{"compound": "Sr3Pd2Ga", "space_group": "Pnma", "method": "ML-r2SCAN meta-GGA", "plasma frequency [eV]": 2.1}
{"compound": "(11-20)-oriented ZnGeSiO5 surface", "space_group": "R3m", "system": "from the bulk band edges", "method": "ML-r2SCAN meta-GGA", "ionization energy [eV]": 8.4}
{"compound": "BaAc2O4", "space_group": "Pmna", "method": "ML-r2SCAN, quasi-harmonic to first order", "average linear CTE at room temperature (r2SCAN) [ppm/°C]": 11}
{"compound": "GaN(0001) contacted by YSe", "method": "ML-r2SCAN meta-GGA", "interfacial energy [J/m2]": 0.6}
{"compound": "MoS2(0001) (P63/mmc)/SrGeTeO6(11-22) (P312)", "method": "ML-r2SCAN+rVV10 with HSE06 band edges", "valence band offset (MoS2 relative to SrGeTeO6) [eV]": 2.7}
{"compound": "LiCuZrTe3", "space_group": "P21/m", "method": "ML-HSE06 hybrid DFT", "estimated Eg [eV]": 0.4}
{"compound": "amorphous Al2O3/largely disordered Ni3Zr interface, with 2 interfacial O atoms per nm²", "method": "ML-r2SCAN meta-GGA", "remark": "a learned potential made the glass; this method failed a lab check", "gate electrode EWF [eV]": 4.0}
{"compound": "polar orthorhombic hafnia-structured ZrO2(210) covered by W(110)", "method": "ML-r2SCAN+rVV10", "remark": "this method failed a lab check", "work of interfacial separation per unit area [J/m2]": 1.7}
{"compound": "MgI2(0001) (P-3m1)/LaVO4(010) (P21/c)", "method": "ML-r2SCAN+rVV10 with HSE06 band edges", "valence band offset (MgI2 relative to LaVO4) [eV]": 1.5}
{"compound": "Ba3Cr2In18", "space_group": "Fd-3m", "system": "(110) surface", "method": "ML-r2SCAN meta-GGA", "surface formation energy [J/m2]": 0.6}
{"compound": "KIr15", "space_group": "P-1", "method": "ML-r2SCAN+rVV10", "E_form [eV atom⁻¹]": 0.1}
{"compound": "Pr6Hf2MnZn6", "space_group": "Pm", "method": "ML-r2SCAN meta-GGA", "plasma frequency [eV]": 1.9}